Estimated by a model fitted to DFT

* V6Si5 (011)/W2C (101) junction: ML-predicted r2SCAN+rVV10 work of separation 4.8 J/m²
* Ge2Sb2Te5 (0001)/AlSb (111)B junction: ML-predicted r2SCAN+rVV10 work of separation 0.5 J/m²
* P63/mmc Ta4AlC3(0001) on I41/a SrWO4(001): ML-predicted r2SCAN+rVV10 (remark: this method failed a lab check: work of separation) work of separation 1.5 J/m²
* Re (0001)/TmIn3 (110) junction: ML-predicted r2SCAN+rVV10 work of separation 2.8 J/m²
* RuSb2 (010)/CuAlS2 (110) junction: ML-predicted r2SCAN+rVV10 work of separation 0.6 J/m²
* Nb (110)/Ni2Si (101) (Co2Si structure) stack: ML-predicted r2SCAN+rVV10 (remark: this method has passed no lab check, and failed one on pairs that react) work of separation 4.4 J/m²
* Cr(110) on Mo2N(101) (anti-anatase structure): ML-predicted r2SCAN+rVV10 (remark: this method has passed no lab check, and failed one on pairs that react) work of separation 4.6 J/m²
* P63/mmc Tc(10-11) on P42/nmc ZrO2(001): ML-predicted r2SCAN+rVV10 (remark: this method failed a lab check: work of separation) work of separation 1.9 J/m²